Crystal & Space group & Functional & Minimum unscreened plasma frequency [eV] \\
\hline
monoclinic Sc6As2SeCo3 & C2/m & ML-r2SCAN meta-GGA & 1.3 \\
tetragonal PdLa & P4/nmm & ML-r2SCAN meta-GGA & 4.4 \\
hexagonal YbEuInMo6N10 & P63mc & ML-r2SCAN meta-GGA & 0.7 \\
Y2Ag3InGe4 & P-4m2 & ML-r2SCAN meta-GGA & 1.5 \\
Re8Al7Si9 & P4mm & ML-r2SCAN meta-GGA & 1.2 \\
monoclinic Hf12Al4ZnCr2Pd2 & P21 & ML-r2SCAN meta-GGA & 1.0 \\
monoclinic Ca2Sc2Al & C2/c & ML-r2SCAN meta-GGA & 1.3 \\
Cu21Ni8Ru3 & Immm & ML-r2SCAN meta-GGA & 3.0 \\
tetragonal Pt2PdRu & P4/mmm & ML-r2SCAN meta-GGA & 5.5 \\
Sr15TmInCu14Ge3 & P4/mmm & ML-r2SCAN meta-GGA & 1.9 \\
rhombohedral V4Mn & R-3m & ML-r2SCAN meta-GGA & 4.4 \\
trigonal CaMgSc2Ga10 & P-3 & ML-r2SCAN meta-GGA & 4.6 \\
trigonal La2MnGe6 & P-3m1 & ML-r2SCAN meta-GGA & 2.6 \\
tetragonal V4NCo5 & P4/mmm & ML-r2SCAN meta-GGA & 2.2 \\
tetragonal Zr5GeSb2 & I4/mcm & ML-r2SCAN meta-GGA & 2.1 \\
monoclinic CoV2P6 & C2/m & ML-r2SCAN+rVV10 & 1.4 \\